Surrogate-model predictions

GeO2(110) (P4_2/mnm) on top of MoS2(0001) (P6_3/mmc)
functional: ML-estimated r2SCAN+rVV10
work of interfacial separation: 0.4 J m⁻²

ThRh3(111) (Pm-3m) on top of TbHg(110) (Pm-3m)
functional: ML-estimated r2SCAN+rVV10
work of interfacial separation: 3.1 J m⁻²

Zr5Te4(100) (I4/m) on top of RbLaO2(10-14) (R-3m)
functional: ML-estimated r2SCAN+rVV10
remark: this method failed a lab check: work of separation
work of interfacial separation: 0.3 J m⁻²

Zr(10-10) (P6_3/mmc) on top of Be(0001) (P6_3/mmc)
functional: ML-estimated r2SCAN+rVV10
work of interfacial separation: 3.5 J m⁻²